GdCrOSe$_2$ (C2/m, #12) by ML-DFT-r2SCAN (remark: without LO-TO splitting) → highest zone-center phonon frequency 510 cm-1
ErScIn (P6$_3$/mmc, #194) by ML-DFT-r2SCAN (remark: without LO-TO splitting) → highest zone-center phonon frequency 198 cm-1
Ba3FeTaO7 (I4mm) by ML-r2SCAN+U (remark: without LO-TO splitting) → highest zone-center phonon frequency 735 cm-1
KCr3S3 (P63/m) by ML-DFT-r2SCAN (remark: without LO-TO splitting) → highest zone-center phonon frequency 389 cm-1
Lu$_7$Te$_{12}$ (R$\bar{3}$, #148) by ML-DFT-r2SCAN (remark: without LO-TO splitting) → highest zone-center phonon frequency 171 cm-1
KScO$_2$ (P2$_1$/c, #14) by ML-DFT-r2SCAN (remark: without LO-TO splitting) → highest zone-center phonon frequency 700 cm-1
Tl$_2$PbCu(CO$_2$)$_6$ (Fmmm, #69) by ML-DFT-r2SCAN (remark: without LO-TO splitting) → highest zone-center phonon frequency 1652 cm-1
CaBiSiS$_4$ (P4/nnc, #126) by ML-HSE06+D3 (remark: without LO-TO splitting) → highest zone-center phonon frequency 566 cm-1
RuSb (Pnma, #62) by ML-DFT-r2SCAN (remark: without LO-TO splitting) → highest zone-center phonon frequency 234 cm-1
Ca2InAlF8 (P-1) by ML-DFT-r2SCAN (remark: without LO-TO splitting) → highest zone-center phonon frequency 603 cm-1
O2TeS (P-4m2) by ML-r2SCAN+rVV10 (remark: without LO-TO splitting) → highest zone-center phonon frequency 843 cm-1
BeMn3O7 (R-3) by ML-r2SCAN+U (remark: without LO-TO splitting) → highest zone-center phonon frequency 809 cm-1
LiZrSbO$_5$ (P2$_1$/c, #14) by ML-DFT-r2SCAN (remark: without LO-TO splitting) → highest zone-center phonon frequency 812 cm-1
LaPrAl2Te2O12 (C2/c) by ML-r2SCAN+U (remark: without LO-TO splitting) → highest zone-center phonon frequency 799 cm-1
CoNb$_3$Se$_6$ (P6$_3$22, #182) by ML-DFT-r2SCAN (remark: without LO-TO splitting) → highest zone-center phonon frequency 297 cm-1
AlSnTaO$_6$ (P4$_2$nm, #102) by ML-DFT-r2SCAN (remark: without LO-TO splitting) → highest zone-center phonon frequency 843 cm-1